| crystal | space group | case | theory | remark | result |
|---|---|---|---|---|---|
| magnesium germanide Mg$_{2}$Ge | Fm-3m, No. 225 | - | ML-r2SCAN, quasi-harmonic to first order | - | mean linear thermal expansion at 300 K by r2SCAN 14.8 10⁻⁶/K |
| Hf3BN5 | P21/c | - | ML-HSE06 | - | estimated band gap 2.25 eV |
| NiSi/c-BN (001) interface | - | - | ML-r2SCAN with HSE06 band edges | this method failed a lab check | electron barrier 3.03 eV |
| strontium vanadium nickel arsenide SrVNiAs$_{2}$ | I-4m2, No. 119 | - | ML-r²SCAN | - | shear modulus 29.7 GPa |
| Ti4ZnSn2 | R-3m | - | ML-r²SCAN | - | plasma frequency 2.03 eV |
| Na$_{2}$GdGaSi$_{4}$O$_{12}$ | C2/c, No. 15 | - | ML-HSE06 | - | estimated band gap 6.41 eV |
| intermetallic MgAu$_{5}$Ni | P4/mmm, No. 123 | - | ML-r²SCAN | - | energy of formation -0.16 eV/atom |
| PO(SeO$_{3}$) | P2$_{1}$/c, No. 14 | - | ML-r2SCAN+U and HSE06 | - | static permittivity 7.7 |
| NaSbO3/LaAl0.5Sc0.5O3 on AgSbO3(001) | - | - | an ML model of a dielectric-dependent hybrid+SOC | this method failed a lab check | electron barrier from the first layer into the second 3.57 eV |
| indium tin oxide InSnO$_{3}$ | P-31m, No. 162 | point defect V$_{\mathrm{O}}$ | ML-r2SCAN with HSE06 band edges | further charges may be stable | transition level above valence band (+1/0) 1.10 eV |
| zirconium vanadium platinum nitride Zr$_{2}$VPtN | P4/n, No. 85 | (001) surface | ML-r²SCAN | - | work function 3.33 eV |
| film of Ta$_{0.6}$P$_{0.4}$O$_{2.5}$ on ML WS$_{2}$ | - | - | ML-r2SCAN with hybrid band edges | a learned potential made the glass; this method failed a lab check | electron barrier 0.58 eV |
| monoclinic IrZn2Cl6 | C2/m | (112) surface plane | ML-r2SCAN+rVV10 | - | ionization energy 6.16 eV |
| Si$_{53}$C | F-43m, No. 216 | - | ML-HSE06 | - | estimated band gap 0.83 eV |
| amorphous As$_{19}$Ga$_{68}$Se$_{13}$ | - | - | ML-r2SCAN+rVV10 | a learned potential made the glass | formation energy -0.11 eV/atom |
| Ba$_{6}$Nd$_{4}$Ge$_{7}$S$_{16}$ | P-1, No. 2 | (01-1) surface, from the bulk band edges | ML-HSE06 | 4f levels left out | ionization energy 4.20 eV |
| I41md NbP(001) on P21/m HfS3(001) | - | - | ML-r2SCAN+rVV10 with HSE06 band edges | this method failed a lab check | electron barrier 0.12 eV |
| KPt2Si2 | P4/nmm | (112) surface | ML-r²SCAN | - | work function 3.47 eV |
| Ba$_{2}$SrFe$_{2}$SnGe$_{2}$ | R-3m, No. 166 | - | ML-r²SCAN | - | bulk modulus 37.9 GPa |
| Nb$_{5}$GeC$_{2}$ | I4/mcm, No. 140 | (112) surface | ML-r²SCAN | - | surface energy 2.60 J/m2 |
| cesium nickel sulfide Cs$_{2}$Ni$_{3}$S$_{4}$ | P6$_{3}$/mmc, No. 194 | point defect Y$_{\mathrm{Cs}}$, growth conditions giving the lowest defect formation energy | ML-r2SCAN+rVV10 with HSE06 band edges | further charges may be stable | formation energy with Fermi level in mid gap 3.28 eV |
| interface between Re$_{3}$Ti and SiO$_{2}$ | - | - | ML-r²SCAN | a learned potential made the glass; this method failed a lab check | effective work function 4.00 eV |
| niobium ruthenium lead oxide Nb$_{3}$Ru$_{3}$PbO$_{13}$ | Pna2$_{1}$, No. 33 | point defect Pt$_{\mathrm{O}}$ | ML-HSE06 | further charges may be stable | transition level above valence band (0/-1) 0.66 eV |
| BaSr3Sb2O | I4mm | - | ML-r2SCAN+rVV10 | - | mean electron mass 0.258 m_e |